Estimated by a model fitted to DFT

estimated HSE06 gives Y at a site normally held by Ga as a nearest neighbour of Li on the Ga sublattice in β-Ga2O3 a charge-neutral pair binding energy of 0.57 eV.
estimated HSE06 predicts that a vacancy on the N sublattice in the first coordination shell of In substituting for Si in β-Si3N4 has a binding energy in the neutral charge state of 4.76 eV.
ML-HSE06 gives S substituting for O next to interstitial Co in monoclinic ZrO2 a reaction energy gain for S_O(+2) + Co_i(+2) → S_O–Co_i(+4) of -0.4 eV.
ML-hybrid DFT (HSE06) gives a pair made of a lanthanum-on-gallium substitution and a vanadium interstitial defect in ZB gallium(III) arsenide a binding energy (positive = bound) for La_Ga⁰ + vanadium_i⁰ → (La_Ga–vanadium_i)⁰ of 0.24 eV.
ML-predicted HSE06 gives the Li_Hf-Ta_Hf pair in monoclinic HfO2 (P21/c) a reaction energy gain for Li_Hf(-1) + Ta_Hf(+1) → Li_Hf–Ta_Hf(0) of 0.43 eV.
estimated HSE06 predicts that aluminum at a strontium site paired with substitutional lanthanum on the strontium sublattice in tetragonal SrTiO3 has a complex binding energy for total charge +2 of -0.11 eV.
ML-HSE06 gives silicon on the nitrogen site next to yttrium in place of one aluminum atom in wurtzite AlN a binding energy of the pair in charge state +2 of 0.85 eV.
surrogate HSE06 predicts that a Cl atom occupying an O site next to In on the Si site in HfSiO4 (I41/amd) has a binding energy of the pair in charge state -2 of 0.57 eV.
estimated HSE06 gives the Be_La-Na_La complex in hexagonal La2O3 (P-3m1) a binding energy (positive if they attract) (Be_La(-1) + Na_La(-2) → Be_La–Na_La(-3)) of -0.05 eV.
ML-predicted HSE06 predicts that the K_i defect adjacent to the In vacancy in zinc-blende InP (F-43m) has a binding energy when E_F lies at mid-gap of 1.35 eV.
surrogate HSE06 gives the nearest-neighbour configuration of La substituting for Mo and an extra O atom between lattice sites in 2H-MoS2 (P63/mmc) a neutral complex dissociation energy of 0.5 eV.
surrogate HSE06 gives a single B vacancy adjacent to the Mg-on-B substitution in cubic BN an energy released by the reaction Mg_B(-1) + v_B(-2) → Mg_B–v_B(-3) of -0.16 eV.
ML-HSE06 gives the Hf_Ga-V_Ga complex in wurtzite GaN a fixed-charge binding energy for Hf_Ga(+1) + v_Ga(-2) → Hf_Ga–v_Ga(-1) of 1.49 eV.
ML-HSE06 gives a single Mg atom replacing Si immediately neighbouring the Co_i defect in ZrSiO4 (I41/amd) a charge-conserving binding energy for Mg_Si(-2) + Co_i(+1) → Mg_Si–Co_i(-1) of 1.3 eV.
ML-estimated HSE06 gives As on O's site next to Br on O's site in Hf0.5Zr0.5O2 in hafnia's polar orthorhombic form, with Hf and Zr in alternate (001) planes an energy lowering upon pairing, As_O(+7) + Br_O(+1) → As_O–Br_O(+8) of -0.37 eV.
ML-predicted HSE06 predicts that substitutional selenium on the oxygen sublattice paired with interstitial carbon in rutile GeO2 (P42/mnm) has a binding energy (positive if they attract) (Se_O(0) + C_i(0) → Se_O–C_i(0)) of 0.35 eV.
ML-estimated HSE06 gives the Sc_Si-Te_Si complex in 4H-SiC (P63mc) a binding energy with the Fermi level at mid-gap of 0.9 eV.
ML-HSE06 predicts that molybdenum at a carbon site next to a carbon atom at an interstitial site in diamond has a neutral complex dissociation energy of 5.05 eV.
ML-HSE06 predicts that interstitial Mn next to Pt at a site normally held by Si in silicon has a pair binding energy at total charge -1 of 1.46 eV.
ML-estimated HSE06 gives Nb on the Sn site beside a La atom occupying a Sn site in litharge-type SnO a binding energy, neutral complex from neutral partners of 0.84 eV.
ML-predicted HSE06 predicts that a complex of substitutional Hf on the Zn site and Hf on the Zn sublattice at nearest-neighbour separation in wurtzite ZnO (P63mc) has a binding energy associated with Hf_Zn(+2) + Hf_Zn(+2) → Hf_Zn–Hf_Zn(+4) of -1.64 eV.
ML-predicted HSE06 gives a Li_i interstitial beside a Li_i interstitial in rutile SnO2 (P42/mnm) a complex binding energy with E_F at the conduction band's bottom of -0.16 eV.
ML-HSE06 predicts that the Fe_Al-Na_Al complex in alpha-Al2O3 (R-3c) has a binding energy with the Fermi level at mid-gap of 0.33 eV.
estimated HSE06 predicts that Mg on Si's site next to P on O's site in α-quartz SiO2 has a binding energy (Fermi level at the conduction band's bottom) of -1.34 eV.